ML-DFT-r2SCAN gives Ca3Sc2Si3O12 (Ia-3d) (at 300 K) an isotopically pure lattice thermal conductivity of 5.8 W/(m K).
ML-DFT-r2SCAN gives NaCrHfS4 (P2/m, no. 10) a mean lattice thermal conductivity with one isotope of each element at 300 K by the Boltzmann equation in r2SCAN of 3.9 W/(m K).